Estimated by a model fitted to DFT

1. Sr2Nb5O9(001)/Ni3B(010): estimated r²SCAN+rVV10 work of separation W_sep 2.4 J m⁻²
2. hexagonal NbN(10-11)/ScTe(10-10): estimated r²SCAN+rVV10 work of separation W_sep 1.7 J m⁻²
3. MgF2(101) with a Zr(0001) overlayer: estimated r²SCAN+rVV10 (remark: this method failed a lab check: a work of adhesion's change between two substrates) work of separation W_sep 1.2 J m⁻²
4. NbO(100)/PbSe(100): estimated r²SCAN+rVV10 (remark: this method failed a lab check: work of separation) work of separation W_sep 1.9 J m⁻²
5. Pm-3m Sr3SnO(100) on Pm-3m SrTl(100): estimated r²SCAN+rVV10 work of separation W_sep 1.2 J m⁻²
6. Pd(001) on Sn-ended Ti2SnC(0001) (211 MAX structure): estimated r²SCAN+rVV10 (remark: this method has passed no lab check, and failed one on pairs that react) work of separation W_sep 3.9 J m⁻²
7. Pd3Te2(110)/Ag(111): estimated r²SCAN+rVV10 work of separation W_sep 1.8 J m⁻²
8. Fe4N(111)/CaAg(010): estimated r²SCAN+rVV10 work of separation W_sep 2.2 J m⁻²
9. P63/mmc Hf(0001) on P-421m AgYTe2(100): estimated r²SCAN+rVV10 (remark: this method failed a lab check: work of separation) work of separation W_sep 2.1 J m⁻²
10. P4/mbm Mo3B2(201) on P63/mmc Co(0001): estimated r²SCAN+rVV10 work of separation W_sep 4.7 J m⁻²
11. P63/mcm Ti5Si3(10-10) on Fd-3m PrPt2(100): estimated r²SCAN+rVV10 work of separation W_sep 3.7 J m⁻²
12. K2PtCl4(111)/ZnSiN2(100): estimated r²SCAN+rVV10 work of separation W_sep 0.7 J m⁻²
13. Sr4P2O(101)/GaSb(110): estimated r²SCAN+rVV10 work of separation W_sep 0.8 J m⁻²
14. TmTl(100)/IrGe(011): estimated r²SCAN+rVV10 work of separation W_sep 3.6 J m⁻²
15. Hf5Te4(100)/Na2S(110): estimated r²SCAN+rVV10 (remark: this method failed a lab check: work of separation) work of separation W_sep 0.3 J m⁻²
16. YCuO2(10-10)/CaGeN2(110): estimated r²SCAN+rVV10 work of separation W_sep 1.5 J m⁻²
17. Ta2C(01-11)/Cu2CdSiTe4(103): estimated r²SCAN+rVV10 (remark: this method failed a lab check: work of separation) work of separation W_sep 2 J m⁻²
18. I4/mmm In(001) on I4/mmm La2BiO2(103): estimated r²SCAN+rVV10 work of separation W_sep 0.8 J m⁻²
19. TaN(10-10) [P-6m2]/LaMg(110): estimated r²SCAN+rVV10 work of separation W_sep 2.4 J m⁻²
20. Co2FeAl(110)/Dy(10-10): estimated r²SCAN+rVV10 work of separation W_sep 3.1 J m⁻²
21. P-6m2 MoC(10-10) on Pm-3n Nb3Au(100): estimated r²SCAN+rVV10 work of separation W_sep 4.6 J m⁻²
22. Cmcm YSi(111) on Pnma PtSi(100): estimated r²SCAN+rVV10 work of separation W_sep 2.5 J m⁻²
23. TmNiSb(110)/Si(110): estimated r²SCAN+rVV10 work of separation W_sep 2.3 J m⁻²
24. P63/mmc WS2(0001) on P63/mmc LiO(0001): estimated r²SCAN+rVV10 work of separation W_sep 0.5 J m⁻²
25. ScB2(0001)/CaIn2P2(0001): estimated r²SCAN+rVV10 (remark: this method failed a lab check: work of separation) work of separation W_sep 2.5 J m⁻²
26. P63mc PbI2(0001) [4H polytype] on I41/amd NbBO4(110): estimated r²SCAN+rVV10 work of separation W_sep 0.2 J m⁻²
27. ZrS3(001)/Cs2TeCl6(110): estimated r²SCAN+rVV10 work of separation W_sep 0.2 J m⁻²
28. Nb4O5(100)/InP(110): estimated r²SCAN+rVV10 (remark: this method failed a lab check: work of separation) work of separation W_sep 2.1 J m⁻²
29. TiAl3(112)/ThTe(110): estimated r²SCAN+rVV10 work of separation W_sep 2 J m⁻²
30. Pnma Ni2Si(101) on P-6m2 WN(10-10): estimated r²SCAN+rVV10 work of separation W_sep 2.1 J m⁻²
31. MnTiO3(0001)/SiO2(101) [I-42d]: estimated r²SCAN+rVV10 work of separation W_sep 2.1 J m⁻²
32. Pt(100)/RuIn3(001): estimated r²SCAN+rVV10 (remark: this method failed a lab check: work of separation) work of separation W_sep 3.3 J m⁻²